A fitted model's guesses for materials that may not exist.

ML-r²SCAN+rVV10 run on amorphous Bi0.39Si0.39W0.22O2.02 (remark: a learned potential made the glass) finished: formation energy = -2.26 eV atom⁻¹
ML-r²SCAN+rVV10 run on amorphous Zn39Mg38Al23 oxide (remark: a learned potential made the glass) finished: formation energy = -2.47 eV atom⁻¹
ML-r²SCAN+rVV10 run on amorphous hafnium aluminum oxynitride (Al/(Hf+Al) = 0.33, N/(N+O) = 0.33) (remark: a learned potential made the glass) finished: formation energy = -2.88 eV atom⁻¹
ML-r²SCAN+rVV10 run on amorphous hafnium scandium oxynitride (Sc/(Hf+Sc) = 0.48, N/(N+O) = 0.18) (remark: a learned potential made the glass) finished: formation energy = -3.38 eV atom⁻¹
ML-r2SCAN meta-GGA run on Ta0.56Hf0.3Al0.14 glass (remark: a learned potential made the glass) finished: formation energy = 0.05 eV atom⁻¹
ML-r²SCAN+rVV10 run on amorphous Sn59Al30Mg11 oxide (remark: a learned potential made the glass) finished: formation energy = -2.24 eV atom⁻¹
ML-r²SCAN+rVV10 run on amorphous Mg0.75Si0.25O1.25 (remark: a learned potential made the glass) finished: formation energy = -2.97 eV atom⁻¹
ML-r²SCAN+rVV10 run on amorphous silicon aluminum boron oxynitride (Al/(Si+Al+B) = 0.19, B/(Si+Al+B) = 0.06, N/(N+O) = 0.47) (remark: a learned potential made the glass) finished: formation energy = -2.00 eV atom⁻¹
ML-r2SCAN meta-GGA run on Co-P glass (30 at.% P, balance Co) (remark: a learned potential made the glass) finished: formation energy = -0.22 eV atom⁻¹
ML-r²SCAN+rVV10 run on amorphous InSnOx (In:Sn = 73:27) (remark: a learned potential made the glass) finished: formation energy = -1.77 eV atom⁻¹
ML-r²SCAN+rVV10 run on amorphous barium zirconium oxynitride (Zr/(Ba+Zr) = 0.5, N/(N+O) = 0.3) (remark: a learned potential made the glass) finished: formation energy = -2.77 eV atom⁻¹
ML-r²SCAN+rVV10 run on amorphous Zr0.67Te0.33Ox (remark: a learned potential made the glass) finished: formation energy = -2.79 eV atom⁻¹